{"formula": "MoNi3 on Si(001), with segregated Au", "xc": "ML-r2SCAN with HSE06 band edges", "remark": "this method failed a lab check", "ΦBn [eV]": 0.61}
{"formula": "Cs4BiSb2Rh", "sg": "R-3m", "xc": "ML-DFT-r2SCAN", "average electron effective mass [m_0]": 0.60}
{"formula": "tetragonal C4H6NiN3", "sg": "I-42d, #122", "xc": "ML-DFT-HSE06", "estimated energy band gap [eV]": 3.83}
{"formula": "trigonal Zn3Ti2Se3S4", "sg": "P-3, #147", "case": "Ti(Zn)", "xc": "ML-r2SCAN+rVV10 with HSE06 band edges", "remark": "further charges may be stable", "charge-state transition level (0/−1) referenced to the VBM [eV]": 0.91}
{"formula": "tetragonal Ba2SnO4 (001) covered by α-Al (100)", "xc": "ML-r2SCAN+rVV10", "remark": "this method failed a lab check", "interfacial work of separation [J m-2]": 0.85}
{"formula": "Cl3AuAg4", "sg": "Pmmn", "xc": "ML-DFT-r2SCAN", "isotope-pure κph at T = 300 K, averaged over directions (BTE, r2SCAN) [W/(m·K)]": 0.50}
{"formula": "Si51Sb15Se22S12 glass (at.%)", "xc": "ML-r2SCAN+rVV10", "remark": "a learned potential made the glass", "formation energy relative to the pure elements [eV/atom]": -0.11}
{"formula": "MoRu on amorphous HfO2 with 4.5 O/nm² between them", "xc": "ML-DFT-r2SCAN", "remark": "a learned potential made the glass; this method failed a lab check", "eWF [eV]": 4.56}
{"formula": "Mg2La contact to β-Ga2O3 (-201)", "xc": "ML-r2SCAN with HSE06 band edges", "remark": "this method failed a lab check", "ΦBn [eV]": -0.34}
{"formula": "HfSi contact to O-terminated diamond (111)", "xc": "ML-r2SCAN with HSE06 band edges", "remark": "this method failed a lab check", "ΦBn [eV]": 3.34}
{"formula": "Ni54Al13B25C8 glass (at.%)", "xc": "ML-DFT-r2SCAN", "remark": "a learned potential made the glass; the modulus is about 15% above a fully relaxed glass's", "Young's modulus E [GPa]": 160}
{"formula": "hexagonal Cd (10-10)/monoclinic Ag2ZnSiO4 (010) interface", "xc": "ML-r2SCAN+rVV10 with HSE06 band edges", "remark": "this method failed a lab check", "ΦBn [eV]": 0.28}
{"formula": "amorphous C62Ge25H13 at 2.290 g/cm³", "xc": "ML-r2SCAN+rVV10", "remark": "a learned potential made the glass", "Young's modulus E [GPa]": 170}
{"formula": "Ag2CdSiTe4", "sg": "I-42m", "xc": "ML-r2SCAN and r2SCAN+rVV10", "static dielectric constant κ": 11.5}
{"formula": "W (110) in contact with MgO (110)", "xc": "ML-r2SCAN+rVV10 with HSE06 band edges", "ΦBn [eV]": 2.55}
{"formula": "cubic Pd13Te3 (111) covered by NaTl-type LiGa (111)", "xc": "ML-r2SCAN+rVV10", "remark": "this method failed a lab check", "interfacial work of separation [J m-2]": 2.89}
{"formula": "hexagonal zirconia(10-10) surface", "sg": "P63/mmc, #194", "case": "from the bulk band edges", "xc": "ML-DFT-r2SCAN", "E_vac − E_VBM [eV]": 6.59}
{"formula": "Tl(0001) on MgF2(100) (rutile structure)", "xc": "ML-r2SCAN+rVV10", "remark": "this method failed a lab check", "interfacial work of separation [J m-2]": 0.22}
{"formula": "Ba3V4O13", "sg": "P-1", "case": "at 300 K", "xc": "ML-DFT-r2SCAN", "lattice thermal conductivity κl in the absence of isotopic disorder [W/(m·K)]": 0.77}
{"formula": "junction between SrGeO3 and LaGa0.75Sc0.25O3, (001) orientation, at the in-plane lattice constant of LaGa0.75Sc0.25O3", "xc": "an ML model of a dielectric-dependent hybrid + spin-orbit coupling", "remark": "this method failed a lab check", "conduction-band offset (LaGa0.75Sc0.25O3 minus SrGeO3) [eV]": 3.95}
{"formula": "C7H8ClNOZn", "sg": "P212121", "xc": "ML-r2SCAN+rVV10", "formation energy per atom [eV/atom]": -0.27}
{"formula": "tetragonal Sr2NiRh4Sb3", "sg": "P-4m2, #115", "xc": "ML-DFT-r2SCAN", "estimated energy band gap [eV]": 0.00}
{"formula": "monoclinic Ba2GeBi2", "sg": "P21/c, #14", "xc": "ML-r2SCAN+rVV10", "static dielectric constant κ": 19.8}
{"formula": "rhombohedral RbLuS2 (10-14) covered by face-centered cubic Ag (111)", "xc": "ML-r2SCAN+rVV10", "remark": "this method failed a lab check", "interfacial work of separation [J m-2]": 0.72}
{"formula": "orthorhombic Ca6Ag2Hg(110) surface", "sg": "Immm, #71", "xc": "ML-DFT-r2SCAN", "work function φ [eV]": 2.89}
{"formula": "trigonal Ni3Cu7Ge2(0001) surface", "sg": "P-3m1, #164", "xc": "ML-DFT-PBEsol", "work function φ [eV]": 4.84}
{"formula": "Fe56B33P11 glass (at.%)", "xc": "ML-DFT-r2SCAN", "remark": "a learned potential made the glass; the modulus is about 15% above a fully relaxed glass's", "Young's modulus E [GPa]": 203}
{"formula": "cubic TiCo4Ni", "sg": "F-43m, #216", "xc": "ML-DFT-r2SCAN", "formation energy per atom [eV/atom]": -0.12}
{"formula": "Be3ZnAg8Ge4S16", "sg": "R-3", "xc": "ML-DD-r2SCANH with spin-orbit coupling", "estimated energy band gap [eV]": 2.77}
{"formula": "tetragonal La3MgCu2", "sg": "P4/mmm, #123", "xc": "ML-DFT-HSE06", "estimated energy band gap [eV]": 0.00}
{"formula": "C40 TaGe2 (10-10)/tetragonal CuGaTe2 (110) interface", "xc": "ML-r2SCAN+rVV10 with HSE06 band edges", "remark": "this method failed a lab check", "ΦBn [eV]": 0.78}
{"formula": "Cs2ReI6", "sg": "Fm-3m", "xc": "ML-DFT-HSE06", "estimated energy band gap [eV]": 2.04}